Estimated by a model fitted to DFT

According to ML-r2SCAN+rVV10, P-31m PbSb2O6(10-12) on Pm-3m Ca3SnO(110) has a work of separation of 2.48 J/m². According to ML-r2SCAN+rVV10, rutile CoF<sub>2</sub>(100)/hexagonal CaP(10-10) has a work of separation of 1.98 J/m². According to ML-r2SCAN+rVV10, monoclinic MoO<sub>2</sub>(10-1)/cubic YPd<sub>3</sub>(111) has a work of separation of 2.03 J/m². According to ML-r2SCAN+rVV10, cubic NbN(100)/cubic YP(100) has a work of separation of 1.35 J/m². At the ML-r2SCAN+rVV10 level, TiSi<sub>2</sub>(021) [Cmcm]/fluorite-type RaF<sub>2</sub>(111) (remark: this method failed a lab check: work of separation) shows a work of separation of 1.03 J/m². According to ML-r2SCAN+rVV10, L12 VRh<sub>3</sub>(110)/cubic CsH(100) (remark: this method failed a lab check: work of separation) has a work of separation of 1.52 J/m². According to ML-r2SCAN+rVV10, fcc Co(100)/orthorhombic PbBr<sub>2</sub>(101) (remark: this method failed a lab check: work of separation) has a work of separation of 0.99 J/m². According to ML-r2SCAN+rVV10, tetragonal CoSn<sub>2</sub>(100)/orthorhombic Si<sub>2</sub>N<sub>2</sub>O(110) (remark: this method failed a lab check: work of separation) has a work of separation of 1.19 J/m². At the ML-r2SCAN+rVV10 level, cubic V<sub>3</sub>Si(100)/monoclinic Pd<sub>7</sub>Se<sub>2</sub>(10-1) shows a work of separation of 4.15 J/m². According to ML-r2SCAN+rVV10, tetragonal MoO<sub>2</sub>(100)/orthorhombic SrCaGe(100) (remark: this method failed a lab check: work of separation) has a work of separation of 1.64 J/m². At the ML-r2SCAN+rVV10 level, the interface between Os(0001) and ζ-Fe2N-structured V<sub>2</sub>C(110) (remark: this method has passed no lab check, and failed one on pairs that react) shows a work of separation of 5.27 J/m². At the ML-r2SCAN+rVV10 level, cubic SrCl<sub>2</sub>(111)/orthorhombic In<sub>4</sub>Te<sub>3</sub>(010) shows a work of separation of 0.18 J/m². At the ML-r2SCAN+rVV10 level, orthorhombic LaCrO3(001) covered by orthorhombic CdP2(100) shows a work of separation of 1.09 J/m². At the ML-r2SCAN+rVV10 level, cubic LaZn(111)/L21 Co<sub>2</sub>FeSi(111) shows a work of separation of 3.37 J/m². According to ML-r2SCAN+rVV10, Pm-3m Ni3Si(110) on Cmcm AgCuS(010) (remark: this method failed a lab check: work of separation) has a work of separation of 2.67 J/m². At the ML-r2SCAN+rVV10 level, marcasite-type CuSe<sub>2</sub>(001)/orthorhombic InS(010) (remark: this method failed a lab check: work of separation) shows a work of separation of 0.61 J/m².